Learned estimates of DFT results (not simulated directly).

* a-SiO₂-HfO₂ (molar ratio 81:19): ML-r2SCAN+rVV10 (remark: a learned potential made the glass) formation energy -3.08 eV per atom
* a-B₀.₅₈Ba₀.₂₄Y₀.₁₈O₀.₆₅N₀.₄₉: ML-r2SCAN+rVV10 (remark: a learned potential made the glass) modulus of elasticity 55 GPa
* tetragonal Ga₃Rh₄La₂Ge (space group P4̄m2, no. 115): ML-r2SCAN free-carrier plasma frequency 3.71 eV
* a-Hf₀.₉La₀.₁O₁.₉₅/InGaP₂: ML-r2SCAN with hybrid band edges (remark: a learned potential made the glass; this method failed a lab check) electron injection barrier 2.01 eV
* monoclinic Pd₄NiZr₂Y (space group Cm, no. 8): ML-r2SCAN formation energy -0.72 eV per atom
* β-Al₀.₂₅In₀.₅Ga₁.₂₅O₃/β-Al₀.₅In₀.₅GaO₃ heterojunction on a (001) β-Al₀.₅Ga₁.₅O₃ substrate: an ML model of a dielectric-dependent hybrid + SOC (remark: this method failed a lab check) ΔEc (β-Al₀.₅In₀.₅GaO₃ relative to β-Al₀.₂₅In₀.₅Ga₁.₂₅O₃) 0.16 eV
* triclinic Pu₂FeMnO₈ (space group P1, no. 1): ML-HSE06 estimated electronic band gap 1.62 eV
* Si/SiGe (Ge content 18.75%) heterojunction on a (001) Si₀.₅₉Ge₀.₄₁ substrate: ML-HSE06 + SOC (remark: this method failed a lab check) ΔEv (Si relative to Si₀.₈₁₂₅Ge₀.₁₈₇₅) -0.09 eV
* SrZr0.25Sn0.75O3/PbTiO3 on SrHfO3(001): an ML model of a dielectric-dependent hybrid + SOC (remark: this method failed a lab check) ΔEv (SrZr₀.₂₅Sn₀.₇₅O₃ relative to PbTiO₃) -1.68 eV
* tetragonal ScAl₂Ti₂ (space group I4/mmm, no. 139): ML-r2SCAN compression modulus 98 GPa
* triclinic La₈SrCu₃F₃₂ (space group P1, no. 1): ML-PBE0 (remark: without LO-TO splitting) ω_max(Γ) 531 cm^-1
* triclinic La₄As₂S₃ (space group P1, no. 1): ML-HSE06 estimated electronic band gap 0.93 eV
* a-Ge₁₉Si₄₀As₇S₃₄ (at.%): ML-r2SCAN+D3 (remark: a learned potential made the glass) formation energy -0.23 eV per atom
* monoclinic Pt₂TeSe₄ (111̄) surface (space group C2/m, no. 12): ML-r2SCAN adsorption energy of OOH calculated with the r²SCAN functional 4.16 eV
* tetragonal Cu₄NbTi₇Ge₄N₄ (001) surface (space group I4/m, no. 87): ML-RPBE E_ads of OH (RPBE) -0.12 eV
* orthorhombic Pd₄GeSi (space group Pnma, no. 62), neutral vacancy on the Ge sublattice, Ge-rich conditions: ML-r2SCAN ΔEf 1.90 eV
* tetragonal K₂N₃Br (space group P4/mbm, no. 127): ML-r2SCAN hole effective mass 2.93 m_e
* monoclinic Sr₂B₂O₅ (100) surface (space group P2₁/c, no. 14), from the bulk band edges: ML-r2SCAN ionisation energy 5.25 eV
* cubic Mn (space group P4₁32, no. 213), Rh at infinite dilution: ML-r2SCAN ΔH_sol (elemental solute reference) -0.98 eV
* monoclinic Al₁₃Nb₂Y₂NaSi (space group P2, no. 3): ML-r2SCAN compression modulus 93 GPa
* (Nd,Zr)Ox-inserted amorphous SiO₂/HfO₂ (inserted cations: 75% Nd, 25% Zr): ML-r2SCAN (remark: a learned potential made the glass; this method failed a lab check; the HfO2 is largely crystalline) Vth shift -0.464 V
* Pd4Pt4Ga (space group I4/mmm), (301) surface: ML-RPBE RPBE adsorption energy of H -0.43 eV
* Sn in Mo at 550 K: ML-r2SCAN ΔG_seg at grain boundaries -0.93 eV
* orthorhombic PdRbH (space group Cmcm, no. 63), native H interstitial: ML-r2SCAN with HSE06 band edges (remark: further charges may be stable) (0/-1) charge transition level above the VBM 1.47 eV
* V5Cr2As12Pt5O48 (space group P63/m): ML-r2SCAN+U hole effective mass 11.1 m_e
* Sr3P2 (space group Pnma), (011) surface: ML-r2SCAN ionisation energy 2.73 eV
* TmAu(110) (Pm3̄m) on GeS₂(001) (P2₁/c): ML-r2SCAN+rVV10 (remark: this method failed a lab check) work of interfacial separation 1.81 J m⁻²
* InAl2IO8 (space group Cmmm): ML-r2SCAN estimated electronic band gap 1.93 eV
* BaCaLaBiO6 (space group P21): ML-r2SCANh (remark: without LO-TO splitting) ω_max(Γ) 646 cm^-1
* AlGaAs₂(110)–IrGa interface: ML-r2SCAN energy per unit interface area 0.71 J m⁻²
* Sr2Zn2TeS6 (space group P1): ML-r2SCAN, quasi-harmonic to first order r²SCAN orientation-averaged coefficient of linear thermal expansion at room temperature 15.0 ppm/°C
* orthorhombic Ti₆Al₆Ge₃PtC₆ (space group Pmma, no. 51): ML-r2SCAN room-temperature resistivity 25.8 μΩ cm